Surrogate-model predictions

Compound & Functional & Work of separation per unit area [J/m^2] \\
\hline
P31c Ge3N4(10-10) on F-43m LiZnN(110) & ML-r²SCAN+rVV10 & 2.4 \\